Learned estimates of DFT results for materials that may not exist.

[ML-r2SCAN+rVV10] KInSnCl6 [P312], at 300 K: κL (isotopically pure) = 0.58 W m⁻¹ K⁻¹
[ML-r2SCAN+rVV10] OsBr2F2 [Cmmm, no. 65], 300 K: κL (isotopically pure) = 5.2 W m⁻¹ K⁻¹
[ML-r2SCAN+rVV10] KTbSiS4 [P2_1, no. 4], 300 K: κL (isotopically pure) = 1.10 W m⁻¹ K⁻¹
[ML-r2SCAN+U] MgNiTiO4 [Pca2_1, no. 29], 300 K: κL (isotopically pure) = 9.7 W m⁻¹ K⁻¹
[ML-r2SCAN+rVV10] CsLuBi2Se5 [Pnma, no. 62], temperature: 300: isotopically pure average lattice thermal conductivity at 300 K (r2SCAN, BTE) = 0.78 W m⁻¹ K⁻¹
[ML-r2SCAN+rVV10] K2NaLiSe2 [Ibam, no. 72]: isotopically pure average lattice thermal conductivity at 300 K (r2SCAN, BTE) = 2.02 W m⁻¹ K⁻¹
[ML-DFT-r2SCAN] Sc2TeS2 [Immm]: isotopically pure average lattice thermal conductivity at 300 K (r2SCAN, BTE) = 6.3 W m⁻¹ K⁻¹
[ML-DFT-r2SCAN] Mg3CdS4 [R-3m]: isotopically pure average lattice thermal conductivity at 300 K (r2SCAN, BTE) = 3.9 W m⁻¹ K⁻¹